{"compound": "SrTiO3/CaSn0.5Ge0.5O3 on NdGaO3(001)", "method": "an ML model of a dielectric-dependent hybrid with spin–orbit coupling", "remark": "this method failed a lab check", "ΔEc (CaSn₀.₅Ge₀.₅O₃ relative to SrTiO₃) [eV]": 0.47}
{"compound": "SrSnO3/La0.5Y0.5Al0.25Sc0.75O3 on LSAT(001)", "method": "an ML model of a dielectric-dependent hybrid with spin–orbit coupling", "remark": "this method failed a lab check", "ΔEc (La₀.₅Y₀.₅Al₀.₂₅Sc₀.₇₅O₃ relative to SrSnO₃) [eV]": 2.43}
{"compound": "PbTiO3/CaZrO3 on BiInO3(001)", "method": "an ML model of a dielectric-dependent hybrid with spin–orbit coupling", "remark": "this method failed a lab check", "ΔEc (CaZrO₃ relative to PbTiO₃) [eV]": 2.24}
{"compound": "LaAl0.75Sc0.25O3/YIn0.5Lu0.5O3 on LaYO3(001)", "method": "an ML model of a dielectric-dependent hybrid with spin–orbit coupling", "remark": "this method failed a lab check", "ΔEc (YIn₀.₅Lu₀.₅O₃ relative to LaAl₀.₇₅Sc₀.₂₅O₃) [eV]": -0.09}
{"compound": "BiScO₃/Sr₀.₅Pb₀.₅Hf₀.₅Ti₀.₅O₃ heterojunction, strained to Sr₀.₅Ca₀.₅Zr₀.₅Ti₀.₅O₃ (001)", "method": "an ML model of a dielectric-dependent hybrid with spin–orbit coupling", "remark": "this method failed a lab check", "ΔEc (Sr₀.₅Pb₀.₅Hf₀.₅Ti₀.₅O₃ relative to BiScO₃) [eV]": -0.10}
{"compound": "PbSnO3/Ba0.5Pb0.5HfO3 on Ba0.5Pb0.5TiO3(001)", "method": "an ML model of a dielectric-dependent hybrid with spin–orbit coupling", "remark": "this method failed a lab check", "ΔEc (Ba₀.₅Pb₀.₅HfO₃ relative to PbSnO₃) [eV]": 0.91}
{"compound": "β-Al₀.₇₅In₀.₂₅GaO₃/β-Al₀.₇₅In₀.₅Ga₀.₇₅O₃ heterojunction, strained to β-Ga₂O₃ (010)", "method": "an ML model of a dielectric-dependent hybrid with spin–orbit coupling", "remark": "this method failed a lab check", "ΔEc (β-Al₀.₇₅In₀.₅Ga₀.₇₅O₃ relative to β-Al₀.₇₅In₀.₂₅GaO₃) [eV]": -0.56}
{"compound": "SrZrO3/BaZr0.25Sn0.75O3 on LaInO3(001)", "method": "an ML model of a dielectric-dependent hybrid with spin–orbit coupling", "remark": "this method failed a lab check", "ΔEc (BaZr₀.₂₅Sn₀.₇₅O₃ relative to SrZrO₃) [eV]": -1.26}
{"compound": "β-Al₀.₂₅In₀.₅Ga₁.₂₅O₃/β-Al₀.₇₅Ga₁.₂₅O₃ heterojunction, strained to β-Al₀.₅Ga₁.₅O₃ (−201)", "method": "an ML model of a dielectric-dependent hybrid with spin–orbit coupling", "remark": "this method failed a lab check", "ΔEc (β-Al₀.₇₅Ga₁.₂₅O₃ relative to β-Al₀.₂₅In₀.₅Ga₁.₂₅O₃) [eV]": 0.71}
{"compound": "KNb₀.₇₅Sb₀.₂₅O₃/NaTa₀.₂₅Sb₀.₇₅O₃ heterojunction, strained to SrTiO₃ (001)", "method": "an ML model of a dielectric-dependent hybrid with spin–orbit coupling", "remark": "this method failed a lab check", "ΔEc (NaTa₀.₂₅Sb₀.₇₅O₃ relative to KNb₀.₇₅Sb₀.₂₅O₃) [eV]": 0.64}
{"compound": "β-In₀.₂₅Ga₁.₇₅O₃/β-AlIn₀.₂₅Ga₀.₇₅O₃ heterojunction, strained to β-Ga₂O₃ (−201)", "method": "an ML model of a dielectric-dependent hybrid with spin–orbit coupling", "remark": "this method failed a lab check", "ΔEc (β-AlIn₀.₂₅Ga₀.₇₅O₃ relative to β-In₀.₂₅Ga₁.₇₅O₃) [eV]": 0.66}
{"compound": "PbZr₀.₇₅Ti₀.₂₅O₃/PbSnO₃ heterojunction, strained to Sr₀.₅Pb₀.₅Hf₀.₇₅Ti₀.₂₅O₃ (001)", "method": "an ML model of a dielectric-dependent hybrid with spin–orbit coupling", "remark": "this method failed a lab check", "ΔEc (PbSnO₃ relative to PbZr₀.₇₅Ti₀.₂₅O₃) [eV]": -0.43}
{"compound": "AgTa₀.₇₅Nb₀.₂₅O₃/LaAl₀.₇₅Y₀.₂₅O₃ heterojunction, strained to LaAlO₃ (001)", "method": "an ML model of a dielectric-dependent hybrid with spin–orbit coupling", "remark": "this method failed a lab check", "ΔEc (LaAl₀.₇₅Y₀.₂₅O₃ relative to AgTa₀.₇₅Nb₀.₂₅O₃) [eV]": 2.63}
{"compound": "KNbO₃/Sr₀.₅Pb₀.₅ZrO₃ heterojunction, strained to PrScO₃ (001)", "method": "an ML model of a dielectric-dependent hybrid with spin–orbit coupling", "remark": "this method failed a lab check", "ΔEc (Sr₀.₅Pb₀.₅ZrO₃ relative to KNbO₃) [eV]": 2.12}
{"compound": "SrZrO3/Sr0.5Ca0.5Sn0.75Ge0.25O3 on PbTiO3(001)", "method": "an ML model of a dielectric-dependent hybrid with spin–orbit coupling", "remark": "this method failed a lab check", "ΔEc (Sr₀.₅Ca₀.₅Sn₀.₇₅Ge₀.₂₅O₃ relative to SrZrO₃) [eV]": -1.70}
{"compound": "SrSnO₃/SrZr₀.₇₅Ti₀.₂₅O₃ heterojunction, strained to SrTiO₃ (001)", "method": "an ML model of a dielectric-dependent hybrid with spin–orbit coupling", "remark": "this method failed a lab check", "ΔEc (SrZr₀.₇₅Ti₀.₂₅O₃ relative to SrSnO₃) [eV]": 0.59}
{"compound": "LaGa₀.₇₅Sc₀.₂₅O₃/BaSnO₃ heterojunction, strained to La₀.₅Y₀.₅Ga₀.₂₅Sc₀.₇₅O₃ (001)", "method": "an ML model of a dielectric-dependent hybrid with spin–orbit coupling", "remark": "this method failed a lab check", "ΔEc (BaSnO₃ relative to LaGa₀.₇₅Sc₀.₂₅O₃) [eV]": -3.42}
{"compound": "PbGeO₃/KTaO₃ heterojunction, strained to KTa₀.₇₅Nb₀.₂₅O₃ (001)", "method": "an ML model of a dielectric-dependent hybrid with spin–orbit coupling", "remark": "this method failed a lab check", "ΔEc (KTaO₃ relative to PbGeO₃) [eV]": 1.92}
{"compound": "SrZr₀.₂₅Sn₀.₇₅O₃/KTa₀.₅Nb₀.₅O₃ heterojunction, strained to Ba₀.₅Pb₀.₅TiO₃ (001)", "method": "an ML model of a dielectric-dependent hybrid with spin–orbit coupling", "remark": "this method failed a lab check", "ΔEc (KTa₀.₅Nb₀.₅O₃ relative to SrZr₀.₂₅Sn₀.₇₅O₃) [eV]": -1.86}
{"compound": "β-Al₀.₂₅In₀.₅Ga₁.₂₅O₃/β-Al₀.₇₅Ga₁.₂₅O₃ heterojunction, strained to β-In₂O₃ (001)", "method": "an ML model of a dielectric-dependent hybrid with spin–orbit coupling", "remark": "this method failed a lab check", "ΔEc (β-Al₀.₇₅Ga₁.₂₅O₃ relative to β-Al₀.₂₅In₀.₅Ga₁.₂₅O₃) [eV]": 0.49}
{"compound": "β-In₀.₂₅Ga₁.₇₅O₃/β-Al₁.₂₅In₀.₅Ga₀.₂₅O₃ heterojunction, strained to β-Ga₂O₃ (−201)", "method": "an ML model of a dielectric-dependent hybrid with spin–orbit coupling", "remark": "this method failed a lab check", "ΔEc (β-Al₁.₂₅In₀.₅Ga₀.₂₅O₃ relative to β-In₀.₂₅Ga₁.₇₅O₃) [eV]": 0.67}
{"compound": "SrGeO₃/LaAlO₃ heterojunction, strained to YGaO₃ (001)", "method": "an ML model of a dielectric-dependent hybrid with spin–orbit coupling", "remark": "this method failed a lab check", "ΔEc (LaAlO₃ relative to SrGeO₃) [eV]": 3.20}
{"compound": "β-Ga₂O₃/β-Al₁.₂₅Ga₀.₇₅O₃ heterojunction, strained to β-Ga₂O₃ (001)", "method": "an ML model of a dielectric-dependent hybrid with spin–orbit coupling", "remark": "this method failed a lab check", "ΔEc (β-Al₁.₂₅Ga₀.₇₅O₃ relative to β-Ga₂O₃) [eV]": 1.09}
{"compound": "Y0.5Bi0.5Sc0.75Lu0.25O3/KTa0.25Nb0.75O3 on SrTiO3(001)", "method": "an ML model of a dielectric-dependent hybrid with spin–orbit coupling", "remark": "this method failed a lab check", "ΔEc (KTa₀.₂₅Nb₀.₇₅O₃ relative to Y₀.₅Bi₀.₅Sc₀.₇₅Lu₀.₂₅O₃) [eV]": -2.15}
{"compound": "SrSnO₃/K₀.₅Na₀.₅Ta₀.₂₅Nb₀.₇₅O₃ heterojunction, strained to BaSnO₃ (001)", "method": "an ML model of a dielectric-dependent hybrid with spin–orbit coupling", "remark": "this method failed a lab check", "ΔEc (K₀.₅Na₀.₅Ta₀.₂₅Nb₀.₇₅O₃ relative to SrSnO₃) [eV]": -0.41}
{"compound": "β-Al0.75In0.5Ga0.75O3/β-AlGaO3 on β-Al0.75Ga1.25O3(−201)", "method": "an ML model of a dielectric-dependent hybrid with spin–orbit coupling", "remark": "this method failed a lab check", "ΔEc (β-AlGaO₃ relative to β-Al₀.₇₅In₀.₅Ga₀.₇₅O₃) [eV]": 0.77}
{"compound": "β-Al₁.₂₅In₀.₂₅Ga₀.₅O₃/β-Al₀.₂₅Ga₁.₇₅O₃ heterojunction, strained to β-Al₀.₅Ga₁.₅O₃ (010)", "method": "an ML model of a dielectric-dependent hybrid with spin–orbit coupling", "remark": "this method failed a lab check", "ΔEc (β-Al₀.₂₅Ga₁.₇₅O₃ relative to β-Al₁.₂₅In₀.₂₅Ga₀.₅O₃) [eV]": -0.49}
{"compound": "YAlO3/PbTiO3 on LaAlO3(001)", "method": "an ML model of a dielectric-dependent hybrid with spin–orbit coupling", "remark": "this method failed a lab check", "ΔEc (PbTiO₃ relative to YAlO₃) [eV]": -3.28}
{"compound": "CaTi₀.₅Ge₀.₅O₃/BaSn₀.₅Ti₀.₅O₃ heterojunction, strained to GdScO₃ (001)", "method": "an ML model of a dielectric-dependent hybrid with spin–orbit coupling", "remark": "this method failed a lab check", "ΔEc (BaSn₀.₅Ti₀.₅O₃ relative to CaTi₀.₅Ge₀.₅O₃) [eV]": 0.23}
{"compound": "β-Al₁.₅In₀.₅O₃/β-Ga₂O₃ heterojunction, strained to β-Al₀.₂₅In₀.₂₅Ga₁.₅O₃ (010)", "method": "an ML model of a dielectric-dependent hybrid with spin–orbit coupling", "remark": "this method failed a lab check", "ΔEc (β-Ga₂O₃ relative to β-Al₁.₅In₀.₅O₃) [eV]": -0.84}
{"compound": "β-AlIn₀.₂₅Ga₀.₇₅O₃/β-Al₁.₂₅In₀.₂₅Ga₀.₅O₃ heterojunction, strained to β-Al₁.₂₅In₀.₅Ga₀.₂₅O₃ (001)", "method": "an ML model of a dielectric-dependent hybrid with spin–orbit coupling", "remark": "this method failed a lab check", "ΔEc (β-Al₁.₂₅In₀.₂₅Ga₀.₅O₃ relative to β-AlIn₀.₂₅Ga₀.₇₅O₃) [eV]": 0.11}
{"compound": "KTa₀.₅Sb₀.₅O₃/NaTa₀.₅Nb₀.₅O₃ heterojunction, strained to SrTiO₃ (001)", "method": "an ML model of a dielectric-dependent hybrid with spin–orbit coupling", "remark": "this method failed a lab check", "ΔEc (NaTa₀.₅Nb₀.₅O₃ relative to KTa₀.₅Sb₀.₅O₃) [eV]": -1.18}